Ba3Y3ScO8 [R-3m] by ML-r²SCAN+rVV10 → estimated energy gap 0.0 eV
Cr26Ni3Cu [Cm, #8] by ML-r2SCAN meta-GGA → estimated energy gap 0.0 eV
DyTiIn11 [Imm2] by ML-r2SCAN meta-GGA (remark: 4f levels left out) → estimated energy gap 0.0 eV
Zr26TiO54 [Fm-3m] by ML-r2SCAN meta-GGA → estimated energy gap 3.4 eV
BaYZn2Ga2Ag10 [Amm2, #38] by ML-r2SCAN meta-GGA → estimated energy gap 0.0 eV
MgPd14Sb [Amm2, #38] by ML-r2SCAN meta-GGA → estimated energy gap 0.0 eV
Te7Ge15IrSe44(AsSe4) [P1, #1] by ML-r²SCANh → estimated energy gap 1.5 eV
SiCrSbO6 [Cc, #9] by ML-r²SCAN+U → estimated energy gap 2.6 eV
AgAu2Al3O6 [C2/m, #12] by ML-r²SCAN+U → estimated energy gap 1.2 eV
Ba5Sr2Al5 [P-6m2, #187] by ML-r²SCAN+rVV10 → estimated energy gap 0.0 eV
Ba2YWO6 [C2/m] by ML-r²SCAN+U → estimated energy gap 1.1 eV
Nd2MgSnO6 [P21/c, #14] by ML-r2SCAN meta-GGA (remark: 4f levels left out) → estimated energy gap 4.8 eV
Sr4Mg7CdCu7Ag [P4mm] by ML-r2SCAN meta-GGA → estimated energy gap 0.0 eV
C12H8Cu2N4S3 [P2/c, #13] by ML-r²SCAN+rVV10 → estimated energy gap 1.3 eV
Ca4LaRhWO10 [P-3] by ML-r2SCAN meta-GGA → estimated energy gap 1.9 eV
Tl3S4 [Pnma, #62] by ML-r2SCAN meta-GGA → estimated energy gap 0.6 eV